# Predictions of a model fitted to DFT

[ML-r2SCAN+U] orthorhombic Pd₂AsSbO₆ [Pnma, orthorhombic]: Debye temperature = 387 K
[ML-r²SCAN] monoclinic CaSnGeO₅ [C2/c, monoclinic], at 300 K: anharmonic phonon linewidth as a percentage of phonon frequency (weighted by heat capacity) = 3.9
[ML-r²SCAN] hexagonal TaPd₂Ru [P6₃/mmc, hexagonal]: ratio of absorption cross-section to particle volume for a small sphere suspended in water at wavelengths of 400 to 700 nm = 7.7 μm²/μm³
[ML-r²SCAN] triclinic YAuRu₂O₆ [P-1, triclinic]: optical reflectivity R at 650 nm = 27 %